Predictions of a model fitted to DFT (not calculations):

At the ML-r2SCAN+rVV10 level, RaB2Se4 [R-3] shows an electron effective mass of 1.79 m₀. At the ML-RPBE level, a Sn3La5Y8Te24(20-1) slab [Cm] shows a DFT-RPBE N2 adsorption energy of 0.49 eV. At the ML-DFT-r2SCAN level, an ordered Hf0.5Ti0.5B(111) slab [Pnma] shows an electron work function of 3.74 eV. According to ML-r2SCAN+rVV10, antiferroelectric PbZrO3(001) on top of hexagonal NiSb(0001) (remark: this method failed a lab check) has a work of separation of 1.96 J m⁻².